{"formula": "MgLi2Cl4", "sg": "Pbam", "xc": "ML-DFT-r2SCAN", "c-axis hole effective mass [m_0]": 2.89}
{"formula": "ThBa2Te4", "sg": "P-1", "xc": "ML-r2SCAN+rVV10", "c-axis hole effective mass [m_0]": 0.96}
{"formula": "RbLaMgBr6", "sg": "P-31c", "xc": "ML-r2SCAN+rVV10", "c-axis hole effective mass [m_0]": 8.1}
{"formula": "Ca2Mn3Cu3SnWO12", "sg": "R3", "xc": "ML-r2SCAN+U", "c-axis hole effective mass [m_0]": 9.8}
{"formula": "RbFr4I5", "sg": "Immm", "xc": "ML-r2SCAN+rVV10", "c-axis hole effective mass [m_0]": 5.0}
{"formula": "BaK2O2", "sg": "P-3m1", "xc": "ML-r2SCAN+rVV10", "c-axis hole effective mass [m_0]": 3.6}
{"formula": "PtCs2Br4", "sg": "P4/mmm", "xc": "ML-r2SCAN+rVV10", "c-axis hole effective mass [m_0]": 9.3}
{"formula": "Mg3Sr2BaO6", "sg": "Pnma", "xc": "ML-DFT-r2SCAN", "c-axis hole effective mass [m_0]": 3.1}
{"formula": "Cs2Ni(SeO3)2", "sg": "R-3m", "xc": "ML-DFT-r2SCAN", "c-axis hole effective mass [m_0]": 13.9}
{"formula": "Sr3Sb2O8", "sg": "R-3m", "xc": "ML-DFT-r2SCAN", "c-axis hole effective mass [m_0]": 4.2}
{"formula": "Cs5Li6Ag3Te3P3Se12", "sg": "P-1", "xc": "ML-DFT-r2SCAN", "c-axis hole effective mass [m_0]": 2.26}
{"formula": "Sn2AgLiF6", "sg": "R3", "xc": "ML-r2SCAN+rVV10", "c-axis hole effective mass [m_0]": 8.3}